Estimated by a model fitted to DFT

{"compound": "zinc-blende AlAs", "space_group": "F-43m", "system": "As atom occupying an Al site paired with Mg at an Al site", "method": "ML-predicted HSE06", "remark": "shallow levels aren't counted", "transition level above valence band (0/-1) [eV]": 1.45}
{"compound": "wurtzite BeO", "space_group": "P63mc", "system": "Na_Be substitution paired with the O vacancy", "method": "estimated HSE06", "remark": "shallow levels aren't counted", "transition level above valence band (+1/0) [eV]": 4.97}
{"compound": "2H-MoS2", "space_group": "P63/mmc", "system": "first-neighbour pair formed by an extra Na atom between lattice sites and the Ni_Mo substitutional defect", "method": "ML-predicted HSE06", "remark": "shallow levels aren't counted", "thermodynamic charge transition level (-1/-2) from the valence band [eV]": 1.05}
{"compound": "4H-SiC", "system": "complex of the N_i defect and a single Na interstitial at nearest-neighbour separation", "method": "estimated HSE06", "remark": "shallow levels aren't counted", "E(+2/+1) − E_VBM [eV]": 0.45}